Approximate values from a learned model for materials that may not exist (not first-principles results)

We ran ML-r²SCAN+rVV10 with HSE06 band edges on Fm-3m NaH(100) on Fm-3m BaTe(100) and found that its hole barrier from NaH into BaTe is -1.18 eV.
When amorphous SiO₂/HfO₂ with a mixed-oxide dipole layer (75% Sn, 25% Ca) is calculated with ML-r2SCAN meta-GGA (remark: a learned potential made the glass; this method failed a lab check; the HfO2 is largely crystalline), the V_th shift is -0.253 V.
When V₂AlC(10-10) on top of monoclinic Ga₂O₃(100) is calculated with ML-r²SCAN+rVV10 with HSE06 band edges (remark: this method failed a lab check), the n-type Schottky barrier height is 0.06 eV.
We ran ML-HSE06 hybrid DFT on PaNaK₂O₄ in P2/m and found that its predicted bandgap is 4.94 eV.
When a film of TaV₂ on Si(100) is calculated with ML-r2SCAN meta-GGA, the interfacial energy γ is 0.16 J m-2.
We ran ML-r2SCAN meta-GGA on a neutral vacant Bi site (Vac_Bi) in α-bismuth tantalate (Bi-rich regime) and found that its E_form is 6.86 eV.
When Si₀.₅₉Mg₀.₂₆Y₀.₁₅O₁.₆₆₅ glass is calculated with ML-r2SCAN meta-GGA (remark: a learned potential made the glass), the predicted band gap E_g including band-tail states is 4.55 eV.
When CuB₂Se₃I in P1 (temperature: 300) is calculated with ML-r2SCAN meta-GGA, the isotopically pure average lattice thermal conductivity at room temperature (r2SCAN, BTE) is 3.7 W m-1 K-1.